Estimates, from a fitted model

compound | ML-estimated bulk modulus [gigapascals]
MnS6O13 is 19.7
CaSn0.8Pt0.2F6 is 19.3
IrNi is 275
DyCo3Si is 139
Cr2NiSe4 is 66
Ni(HS)2 is 29.8
ZnBrF is 32.4
MnSn is 62
Fe0.43Cr0.57 is 173
ScSeBr is 25.9
EuGe(SeH)6 is 18.5
Ti6CeSiN4 is 186
GdBS3 is 67
zinc hydride is 23.2
EuNa is 10.4
Co0.96Ni0.04Ge is 161